The numbers that follow are not calculations or measurements: all are machine-learned estimates of what the specified method would give. Some random noise has been added.

Question: For a pair of adjacent defects in GaN comprising a single Hf atom replacing Ga and a single Se atom replacing N (remark: all defects neutral), what is the defect-pair binding energy in ML-predicted HSE06? Answer: 0.9 eV.
In this work, the segregation energy (minimum dopant energy over interface sites minus its energy within the semiconductor) for the Ni interstitial at the buried interface of FeCo2Si-covered Si(110) (remark: an idealized interface) at the ML-predicted r2SCAN level is about -2.71 eV.
Modelling a single Pt atom replacing B paired with a single B vacancy at nearest-neighbour distance in cubic BN with ML-predicted HSE06, one finds that the binding energy (energy released when two neutral defects form a neutral pair) is 3.1 eV.
The ML-predicted r2SCAN prediction for the interfacial work of separation (both surfaces relaxed, impurity retained by the one that binds it more strongly) of Ni(001)/ZrO2(101) (tetragonal zirconia structure) with H at 1/2 monolayer coverage between film and substrate (remark: not checked against measurements) is 0.85 J/m².
ML-predicted HSE06 | the first-neighbour pair formed by interstitial Hf and a single H atom replacing F in CaF2 | pair binding energy (neutral charge states, negative if unbound) | about 2.92 eV
The ML-predicted HSE06 prediction for the pair binding energy (neutral charge states, negative if unbound) of a defect pair in zinc-blende ZnTe with the Zr-on-Zn substitution next to N on the Te sublattice is 3.1 eV.
For reference, the ML-predicted HSE06 pairwise binding energy for Cu occupying one Al site immediately neighbouring Te occupying one As site in zinc-blende AlAs (remark: all defects neutral) is 2.16 eV.
System: an extra Cu atom between lattice sites where Au2Ga meets Si(001) (remark: an idealized interface); functional: ML-predicted r2SCAN; segregation energy per dopant atom: -1.3 eV.
For the pair dissociation energy (energy needed to split the neutral pair into isolated neutral defects) of substitutional B in the first coordination shell of the Au_i defect in Ge, ML-predicted HSE06 yields 0.7 eV.
The ML-predicted HSE06 incremental interstitial binding energy for the Zn interstitial attached to a vacancy with one Al on neighbouring lattice sites in germanium (remark: all defects neutral) is about 3.8 eV.
In this work, the pairing energy (isolated neutral defects minus neutral pair, positive if bound) for a pair of adjacent defects in Si (Fd-3m) comprising interstitial Cl and Te on a host lattice site at the ML-predicted HSE06 level is 0.3 eV.
ML-predicted HSE06 predicts the binding energy (separated minus paired, all defects neutral) for GaN (P63mc) with the V_Ga defect sitting right next to Hf on the Ga sublattice to be 2.8 eV.
Applied to the Ge vacancy adjacent to Ni substituting for Si in SiGe, ML-predicted HSE06 gives the binding energy (energy released when two neutral defects form a neutral pair) as about 1.34 eV.
We consider an interstitial Ti atom bound to a monovacancy with three Sb substituted in its first shell in Si (Fd-3m), for which the ML-predicted HSE06 attachment energy (one extra neutral interstitial joining a neutral cluster, positive if bound) is 1.8 eV.
This section concerns the Re(0001)/Pb-ended tetragonal perovskite-type PbTiO3(100) interface after the addition of a sheet density of 8.4e14 O atoms per cm² (remark: this method failed a lab check: a work of adhesion's change between two substrates), whose relaxed separation work in ML-predicted r2SCAN+rVV10 is about 0.5 J/m2.
Within the ML-predicted r2SCAN approximation, the relaxed work of separation for the CuAu(101)/TaN(110) (rock salt structure) junction incorporating H at a dose of 2.4e14 cm^-2 (remark: not checked against measurements) takes the value 1.78 J/m2.
The ML-predicted HSE06 data give the binding energy for Re occupying one Ge site and Mo on the Ge sublattice side by side in Ge (Fd-3m) (remark: all defects neutral) as about 1.46 eV.
